Predictions of a model fitted to DFT for real and hypothetical materials.

Q: What does ML-BEEF-vdW, on RPBE's structures give for the (111) surface of ZnPtLu2 (No. 225)?
A: The BEEF-vdW sulfur adsorption energy E_ads is -2.97 eV.

Task: estimate the ML-r2SCAN+rVV10 result for rhombohedral Al2O3(0001) deposited on tetragonal SrAu2O4(110) (remark: this method failed a lab check).
Answer: work of separation 2.08 J m-2